# A fitted model's guesses for possibly hypothetical materials (not first-principles results)

With ML-DFT (r2SCAN), we obtain for intermetallic LaZn5Ga7 in No. 44 an interband ε2 (1.5 eV) of 48.2.
Calculations on the hafnium rhodium oxide Hf3RhO in No. 63 with ML-DFT (r2SCAN) yield an elastic constant (C44) of 76.9 GPa.
With ML-r2SCAN+rVV10, we obtain for Ba3GeF8 in No. 139 a distance to the next valence band of 1.833 eV.
Calculations on the zirconium silver arsenide Zr2AgAs in No. 11 with ML-DFT (r2SCAN) yield a volume of 19.7 Å³/atom.